Estimates, from a fitted model

For each compound: ML-estimated band-gap energy [eV]; ML-estimated enthalpy of formation from the elements [eV/atom]; ML-estimated thermal conductivity [W/(m K)]; ML-estimated hardness [GPa]; ML-estimated bulk modulus [GPa]
FeBaW3O8 | 0.90 -2.2 3.48 10 162
hexagonal KMgBr3 (P63/mmc) | 6.14 -1.9 0.82 0.54 19.0
InGaSe2.7O0.3 | 2.13 -0.78 1.02 2.9 34.6
La2PO2 | 0.75 -3.0 5.3 5.6 91
MgSiSb2 | 1.36 -0.15 10.3 4.3 51
K2Al3CuSe6 | 2.58 -1.2 0.82 1.9 29.7
O3Rb2Ru | 0.78 -1.5 1.72 3.4 45.2
Mn0.97Cu0.03Ti4P6O24 | 2.87 -2.8 3.51 8 102
Na5Hf2SbP2O14 | 4.84 -2.7 1.87 4.7 82
LiSc3SnS6 | 1.78 -1.8 1.59 3.3 65
CaZn0.1Be1.9N2 | 3.25 -1.2 7.2 11 112
LuV2BiO8 | 2.59 -2.5 2.21 5.7 118
Cs2PdO2 | 1.77 -1.2 1.56 2.7 49.6
tetragonal Pb2MnMoO6 (I4/m) | 1.58 -1.7 1.35 4.1 97
RuSeI | 0.85 -0.35 4.67 3.6 49.1
AgMgAlTe3 | 2.35 -0.64 0.84 1.7 41.9
orthorhombic CsGa7Se11 (Cmce) | 2.43 -0.9 1.09 3.0 32.5
monoclinic CuGeS2 (P21/c) | 1.90 -0.41 2.72 3.3 63
Ti2Cu9B6Se22 | 1.10 -0.40 1.37 3.2 38.2
Rb2Ge2Cl3F3 | 4.41 -2.0 0.77 0.8 13.1
Ba3O4 | 3.10 -2.6 1.31 3.7 69
Zn2VO3(PO4) | 3.16 -2.2 2.33 5.8 79
Rb2ZrCl3.94I0.06Br2 | 3.63 -2.1 0.63 0.8 13.9
LiCd2.85Sn0.15RuO6 | 1.38 -1.4 2.22 5.5 128
BaTl2ZrSe4 | 1.45 -1.3 0.53 1.3 29.8
Al0.38Ga1.62O3 | 5.22 -2.5 9.5 14 188
Pb0.03Sn0.97Cl2 | 3.78 -1.1 0.75 0.48 27.3
Ba1.8Ge1.2B2S6 | 3.04 -1.2 1.20 2.6 32.5
potassium gallium sulfate | 6.62 -1.9 2.82 3.6 33.2
Y3CuPS8 | 2.39 -1.6 1.14 4.6 69
DyGeNO2 | 3.79 -2.3 5.4 10 133
NaLu1.4Dy5.6Se11 | 1.85 -2.0 1.11 3.1 64